Estimates for ideal, clean interfaces

NbIr(101)/ZrSi₂(010) stack; ML-r2SCAN+rVV10; interfacial work of separation 4.55 J m-2
I-42d CuGaSe2(101) on P-3m1 SnSe2(0001); ML-r2SCAN+rVV10; interfacial work of separation 0.27 J m-2
Mo(100)/NbAs₂(101̄) stack; ML-r2SCAN+rVV10; interfacial work of separation 3.43 J m-2
Co₂AlSi₂(011̄1)/Mg₂Si(111) stack; ML-r2SCAN+rVV10 (remark: this method failed a lab check: work of separation); interfacial work of separation 1.33 J m-2
NdS(100)/Al(111) stack; ML-r2SCAN+rVV10; interfacial work of separation 1.25 J m-2
Ba₂ZrO₄(110)/InN(101̄0) stack; ML-r2SCAN+rVV10; interfacial work of separation 1.16 J m-2
Bi₂TeO₆(110)/GdAlO₃(110) stack; ML-r2SCAN+rVV10; interfacial work of separation 2.87 J m-2
TaSb₂(001)/Cr₂O₃(011̄2) stack; ML-r2SCAN+rVV10 (remark: this method failed a lab check: work of separation); interfacial work of separation 2.84 J m-2
ScRh₃(100)/Ni₂In₃(101̄0) stack; ML-r2SCAN+rVV10; interfacial work of separation 3.59 J m-2
Cu₃Sn(001)/Pt₂Si(100) stack; ML-r2SCAN+rVV10; interfacial work of separation 2.36 J m-2
Zr(101̄1)/TaRuSb(100) stack; ML-r2SCAN+rVV10 (remark: this method failed a lab check: work of separation); interfacial work of separation 3.23 J m-2
Pd₃B(010)/Ca₂Ga₂O₅(010) stack; ML-r2SCAN+rVV10 (remark: this method failed a lab check: work of separation); interfacial work of separation 1.36 J m-2
Ca₂Nb₂O₇(110)/Sr₃GeO(100) stack; ML-r2SCAN+rVV10; interfacial work of separation 1.27 J m-2
Pa-3 RuTe2(110) on I-42d CuInTe2(110); ML-r2SCAN+rVV10; interfacial work of separation 0.97 J m-2
Ba(110) on Ti-ended Ti2SnC(0001) (211 MAX structure); ML-r2SCAN+rVV10 (remark: this method has passed no lab check, and failed one on pairs that react); interfacial work of separation 1.75 J m-2
Al(111)/Ir(110) stack; ML-r2SCAN+rVV10; interfacial work of separation 5.65 J m-2
hexagonal C(0001)/WSi₂(101) stack; ML-r2SCAN+rVV10; interfacial work of separation 0.38 J m-2
P63/mmc Co(0001) on Im-3m V(100); ML-r2SCAN+rVV10; interfacial work of separation 4.45 J m-2
TaB(010)/AlN(101̄0) stack; ML-r2SCAN+rVV10 (remark: this method failed a lab check: work of separation); interfacial work of separation 3.09 J m-2
interface between Cu(001) and NiGe(011) (MnP structure); ML-r2SCAN+rVV10 (remark: this method has passed no lab check, and failed one on pairs that react); interfacial work of separation 2.6 J m-2
interface between Hf(0001) and ZrO₂(001) (baddeleyite structure); ML-r2SCAN+rVV10 (remark: this method failed a lab check: a work of adhesion's change between two substrates); interfacial work of separation 2.78 J m-2
P6/mmm YCo5(11-21) on Im-3m W(100); ML-r2SCAN+rVV10; interfacial work of separation 4.92 J m-2
I-4 ZnIn2Te4(100) on I-42m Ag2ZnSnS4(001); ML-r2SCAN+rVV10; interfacial work of separation 0.33 J m-2
LaMg₂(110)/GdTaO₄(010) stack; ML-r2SCAN+rVV10 (remark: this method failed a lab check: work of separation); interfacial work of separation 1.38 J m-2
BeO(112̄0)/BaSnF₆(112̄0) stack; ML-r2SCAN+rVV10; interfacial work of separation 0.55 J m-2
interface between Al₃Sc(111) and Ti-terminated Ti₂SC(0001) (211 MAX structure); ML-r2SCAN+rVV10 (remark: this method has passed no lab check, and failed one on pairs that react); interfacial work of separation 3.49 J m-2
interface between Au(001) and MgTiO₃(0001) (ilmenite structure); ML-r2SCAN+rVV10 (remark: this method failed a lab check: a work of adhesion's change between two substrates); interfacial work of separation 0.83 J m-2
NiAs(101̄0)/PdAs₂(110) stack; ML-r2SCAN+rVV10; interfacial work of separation 1.56 J m-2
MoB₂(101̄1)/Ag₂O(110) stack; ML-r2SCAN+rVV10 (remark: this method failed a lab check: work of separation); interfacial work of separation 3.38 J m-2
LuRh₂(111)/KF(100) stack; ML-r2SCAN+rVV10 (remark: this method failed a lab check: work of separation); interfacial work of separation 0.97 J m-2
VP(101̄0)/TiTc(110) stack; ML-r2SCAN+rVV10; interfacial work of separation 4.04 J m-2
FePt(101)/Al(111) stack; ML-r2SCAN+rVV10; interfacial work of separation 3.68 J m-2